Machine-learning estimates, not calculations

rhombohedral LiPb (11-20)/tetragonal W5Si3 (101) interface; ML-estimated r2SCAN+rVV10; interface separation energy: 1.75 J/m²
F-43m BAs(100) on I-42m Zr3GeO8(001); ML-estimated r2SCAN+rVV10; interface separation energy: 2.01 J/m²
Sr (001) deposited on C40-structured NbSi2 (11−21); ML-estimated r2SCAN+rVV10 (remark: this method has passed no lab check, and failed one on pairs that react); work of interfacial separation per unit area: 1.62 J/m²
Fm-3m Fe3Si(111) on Pm-3m FeNi3(110); ML-estimated r2SCAN+rVV10; interface separation energy: 5.38 J/m²
cubic LaSn3 (100)/spinel MgIn2S4 (100) interface; ML-estimated r2SCAN+rVV10 (remark: this method failed a lab check: work of separation); interface separation energy: 1.33 J/m²
cubic La (100)/trigonal Si3N4 (10-10) interface; ML-estimated r2SCAN+rVV10 (remark: this method failed a lab check: work of separation); interface separation energy: 2.96 J/m²
C15 HfMo2 (110)/orthorhombic Pd3S (001) interface; ML-estimated r2SCAN+rVV10; interface separation energy: 4.72 J/m²
delafossite PtCoO2 (0001)/hexagonal Hf (0001) interface; ML-estimated r2SCAN+rVV10; interface separation energy: 7.43 J/m²
TiAl (101) deposited on B-terminated aluminium diboride-structured ZrB2 (0001); ML-estimated r2SCAN+rVV10 (remark: this method has passed no lab check, and failed one on pairs that react); work of interfacial separation per unit area: 5.54 J/m²
bcc K (110)/ε-GaSe (0001) interface; ML-estimated r2SCAN+rVV10 (remark: this method failed a lab check: work of separation); interface separation energy: 0.5 J/m²
P63/mmc Lu(10-10) on C2 Ni5Ge3(110); ML-estimated r2SCAN+rVV10; interface separation energy: 3.98 J/m²
columbite CaNb2O6 (010)/SiO2 (110) (I-42d) interface; ML-estimated r2SCAN+rVV10; interface separation energy: 2.03 J/m²